Estimates for ideal, clean interfaces

Within ML-estimated r2SCAN+rVV10, NaCl-type InTe (100) on top of orthorhombic Rb₂P₃ (111) (remark: this method failed a lab check: work of separation) is found to have a work of separation of 0.48 J/m².